Calculated results with some random noise added

| Crystal | Symmetry | Case | Theory | Remark | Result |
|---|---|---|---|---|---|
| rock-salt MgO | - | V_Mg-H_i pair | approximate HSE06 | - | binding energy (positive if they attract) (v_Mg(-2) + H_i(-1) → v_Mg–H_i(-3)) -0.37 eV |
| diamond cubic Si | - | nearest-neighbour pair of substitutional Ga on the Si site and As on the Si sublattice | approximate HSE06 | - | binding energy (positive if they attract) (Fermi level at the valence band's top) 0.92 eV |
| rhombohedral perovskite LaAlO3 | - | H atom at an interstitial site beside a La vacancy | approximate HSE06 | the host may rearrange around v_La–H_i(0) | E_B (neutral) 6.19 eV |
| monoclinic HfO2 | - | nearest-neighbour pair of Nb substituting for Hf and substitutional Lu on the Hf site | approximate HSE06 | - | binding energy of the neutral pair 3.2 eV |
| HfZrO4 | Pc | one La atom in place of a host Zr atom and Ta occupying one Hf site on neighbouring sites, an ordered alloy | approximate HSE06 | some electrons of La_Zr–Ta_Hf(-4) may be the host's own; some electrons of Ta_Hf(-3) may be the host's own | binding energy (positive if they attract) (La_Zr(-1) + Ta_Hf(-3) → La_Zr–Ta_Hf(-4)) -0.09 eV |
| alpha-quartz SiO2 | P3221 | F on the O sublattice adjacent to a vacancy on the Si sublattice | approximate HSE06 | - | energy lowering upon pairing, F_O(+1) + v_Si(0) → F_O–v_Si(+1) 2.74 eV |
| wurtzite AlN | P63mc | C_N substitutional defect paired with Mg on the Al sublattice at nearest-neighbour distance | approximate HSE06 | C_N–Mg_Al(+4) can rearrange into a lower defect; C_N–Mg_Al(+4) may not be converged; C_N(+4) may not be converged | pair binding energy at total charge +4 2.79 eV |
| β-Si3N4 | - | P on Si's site next to a vacancy of Si | approximate HSE06 | P_Si–v_Si(-5) may not be converged; P_Si–v_Si can rearrange into a lower defect; some electrons of P_Si(-3) may be the host's own; v_Si(-4) may not be converged; v_Si can rearrange into a lower defect | binding energy (positive if they attract) (Fermi level at the conduction band's bottom) -2.26 eV |
| alpha-GaN | - | Mn_Ga-V_N complex | approximate HSE06 | - | Fermi-level-dependent binding energy at the conduction band's bottom 1.7 eV |
| zinc-blende GaAs | - | complex of Zn on the Ga sublattice and Mg on the Ga sublattice at nearest-neighbour separation | approximate HSE06 | - | binding energy with the Fermi level at the conduction band's bottom -0.46 eV |
| bulk hexagonal BN | - | Al_B-B_N pair | approximate HSE06 | - | charge-conserving binding energy for Al_B(0) + B_N(-2) → Al_B–B_N(-2) 0.36 eV |
| molybdenite (MoS2) | P63/mmc | first-neighbour pair formed by one Ti atom in place of a host Mo atom and F occupying one S site | approximate HSE06 | - | binding energy in the neutral charge state 1.73 eV |
| HfSiO4 | I41/amd | N at a site normally held by O next to the Al-on-Si substitution | approximate HSE06 | - | charge-neutral pair binding energy 1.42 eV |
| hexagonal La2O3 | P-3m1 | Hf on La's site next to Si on La's site | approximate HSE06 | Hf_La–Si_La(-2) has rearranged away from the named sites; the host may rearrange around Hf_La–Si_La(-2) | binding energy at E_F = the conduction band's bottom 0.86 eV |
| diamond-cubic Ge | Fd-3m | substitutional Si on the Ge sublattice next to interstitial Li | approximate HSE06 | - | binding energy of the complex formed via Si_Ge(0) + Li_i(+1) → Si_Ge–Li_i(+1) 0.19 eV |
| β-Ga2O3 | - | Ge_Ga-Zn_Ga complex | approximate HSE06 | - | defect-pair binding energy for Ge_Ga(+1) + Zn_Ga(0) → Ge_Ga–Zn_Ga(+1) 0.58 eV |